Machine-learning estimates, not calculations

rutile germanium oxide (P4_2/mnm), beryllium dopant on a germanium site next to antisite oxygen on the germanium sublattice by surrogate HSE06 → binding energy (positive if they attract) (between neutral defects) 2.67 eV
wurtzite ZnO (P63mc), As on Zn's site next to N on O's site by ML-HSE06 → binding energy (positive if they attract) (As_Zn(+1) + N_O(-1) → As_Zn–N_O(0)) 1.32 eV
cubic yttrium(III) oxide, indium dopant on an yttrium site next to a tungsten dopant on an yttrium site by estimated HSE06 → binding energy (positive if they attract) (In_Y(0) + W_Y(-1) → In_Y–W_Y(-1)) 0.44 eV
rocksalt magnesia, silver dopant on a magnesium site next to the cobalt interstitial by ML-estimated HSE06 → binding energy (positive if they attract) (Ag_Mg(-1) + Co_i(-1) → Ag_Mg–Co_i(-2)) 0.28 eV
zincblende boron arsenide, gallium dopant on a boron site next to the fluorine interstitial by estimated HSE06 → binding energy (positive if they attract) (Ga_B(0) + F_i(-1) → Ga_B–F_i(-1)) 0.18 eV
diamond-cubic germanium (Fd-3m), substitutional bismuth next to the nitrogen interstitial by estimated HSE06 → binding energy (positive if they attract) (between neutral defects) 0.95 eV
ZnTe (F-43m), Si on Te's site next to interstitial F by ML-estimated HSE06 → binding energy (positive if they attract) (Si_Te(-2) + F_i(-1) → Si_Te–F_i(-3)) -0.58 eV
rutile stannic oxide, beryllium dopant on a tin site next to the carbon interstitial by ML-predicted HSE06 → binding energy (positive if they attract) (Fermi level at the valence band's top) 2.56 eV
o-hafnium dioxide (Pca2_1), phosphorus dopant on an oxygen site next to a titanium dopant on a hafnium site by ML-predicted HSE06 → binding energy (positive if they attract) (P_O(-1) + Ti_Hf(-1) → P_O–Ti_Hf(-2)) 0.2 eV
m-zirconium oxide, aluminum dopant on a zirconium site next to a silicon dopant on a zirconium site by ML-predicted HSE06 → binding energy (positive if they attract) (Al_Zr(-1) + Si_Zr(-2) → Al_Zr–Si_Zr(-3)) 0.14 eV
bixbyite indium sesquioxide (Ia-3), chlorine dopant on an oxygen site next to a magnesium dopant on an indium site by ML-estimated HSE06 → binding energy (positive if they attract) (Cl_O(+1) + Mg_In(0) → Cl_O–Mg_In(+1)) 0.42 eV
β-gallia (C2/m), calcium dopant on a gallium site next to a rhenium dopant on a gallium site by ML-HSE06 → binding energy (positive if they attract) (Ca_Ga(-1) + Re_Ga(0) → Ca_Ga–Re_Ga(-1)) 0.14 eV
CuAu-type In0.5Ga0.5As, hafnium dopant on a gallium site next to the fluorine interstitial, ordered alloy by ML-predicted HSE06 → binding energy (positive if they attract) (Hf_Ga(+1) + F_i(-1) → Hf_Ga–F_i(0)) 0.66 eV
α-aluminium oxide (R-3c), tin dopant on an aluminum site next to an yttrium dopant on an aluminum site by estimated HSE06 → binding energy (positive if they attract) (between neutral defects) 0.13 eV
ceria (cerium(IV) oxide) (Fm-3m), beryllium dopant on a cerium site next to a chlorine dopant on an oxygen site by ML-HSE06 → binding energy (positive if they attract) (Be_Ce(+2) + Cl_O(+1) → Be_Ce–Cl_O(+3)) 1.84 eV
4H-silicon carbide, aluminum dopant on a silicon site next to a fluorine dopant on a carbon site by ML-estimated HSE06 → binding energy (positive if they attract) (Al_Si(-1) + F_C(+1) → Al_Si–F_C(0)) 1.39 eV
zincblende indium(III) phosphide, germanium dopant on an indium site next to a sulfur dopant on a phosphorus site by ML-predicted HSE06 → binding energy (positive if they attract) (Ge_In(+1) + S_P(+1) → Ge_In–S_P(+2)) -0.57 eV
beta-silicon nitride, hafnium dopant on a silicon site next to a tantalum dopant on a silicon site by ML-HSE06 → binding energy (positive if they attract) (Fermi level at the conduction band's bottom) -0.22 eV
zinc-blende GaAs (F-43m), Al on Ga's site next to Se on As's site by estimated HSE06 → binding energy (positive if they attract) (Fermi level at the valence band's top) 0.03 eV
zincblende cadmium telluride, iron dopant on a cadmium site next to a silicon dopant on a cadmium site by ML-predicted HSE06 → binding energy (positive if they attract) (Fe_Cd(0) + Si_Cd(+2) → Fe_Cd–Si_Cd(+2)) 0.15 eV
zinc-blende GaP (F-43m), Ge on Ga's site next to N on P's site by estimated HSE06 → binding energy (positive if they attract) (between neutral defects) 0.12 eV
sinoite (disilicon dinitride oxide), arsenic dopant on an oxygen site next to a nitrogen vacancy defect by ML-predicted HSE06 → binding energy (positive if they attract) (Fermi level at the conduction band's bottom) 0.07 eV
hafnon (hafnium orthosilicate), aluminum dopant on a silicon site next to a germanium dopant on a silicon site by ML-HSE06 → binding energy (positive if they attract) (Al_Si(-1) + Ge_Si(0) → Al_Si–Ge_Si(-1)) -0.01 eV
wurtzite beryllia (P6_3mc), fluorine dopant on an oxygen site next to the cobalt interstitial by ML-estimated HSE06 → binding energy (positive if they attract) (F_O(-1) + Co_i(-1) → F_O–Co_i(-2)) 2.21 eV
quartz (silicon dioxide) (P3_221), sodium interstitial next to the oxygen self-interstitial by estimated HSE06 → binding energy (positive if they attract) (Na_i(+1) + O_i(-2) → Na_i–O_i(-1)) 2.9 eV
rhombohedral lanthanum aluminum oxide (R-3c), copper dopant on a lanthanum site next to a scandium dopant on a lanthanum site by ML-HSE06 → binding energy (positive if they attract) (Cu_La(+1) + Sc_La(+1) → Cu_La–Sc_La(+2)) 0.35 eV
hexagonal gallium(III) nitride, silver dopant on a gallium site next to a boron dopant on a gallium site by ML-estimated HSE06 → binding energy (positive if they attract) (Ag_Ga(+1) + B_Ga(0) → Ag_Ga–B_Ga(+1)) 0.59 eV
zincblende zinc(II) sulfide (F-43m), aluminum dopant on a zinc site next to the iron interstitial by ML-predicted HSE06 → binding energy (positive if they attract) (Al_Zn(+1) + Fe_i(0) → Al_Zn–Fe_i(+1)) 0.11 eV
diamond cubic silicon, substitutional tellurium next to substitutional titanium by estimated HSE06 → binding energy (positive if they attract) (Fermi level at the valence band's top) 0.49 eV
hexagonal boron nitride, yttrium dopant on a boron site next to the hydrogen interstitial by ML-HSE06 → binding energy (positive if they attract) (Y_B(0) + H_i(-1) → Y_B–H_i(-1)) 1.16 eV
wurtzite aluminum nitride, indium dopant on an aluminum site next to a manganese dopant on an aluminum site by ML-HSE06 → binding energy (positive if they attract) (Fermi level at the valence band's top) 0.02 eV
2H-tungsten disulphide, phosphorus dopant on a sulfur site next to the potassium interstitial by estimated HSE06 → binding energy (positive if they attract) (Fermi level at mid-gap) 0.6 eV